Estimates for ideal, clean interfaces

Crystal; Method; W_sep [J m-2]
monoclinic NbSb2(20-1) on a fcc Pb(111) substrate; surrogate r²SCAN+rVV10; 1.1
bcc Mo(110) on a hexagonal Hf5Ge3(10-10) substrate; surrogate r²SCAN+rVV10; 4.9
cubic Co2MnSi(110) on an orthorhombic YGe(111) substrate; surrogate r²SCAN+rVV10; 2.6
A15 Nb3Au(110) on a tetragonal Sn(101) substrate; surrogate r²SCAN+rVV10; 3.1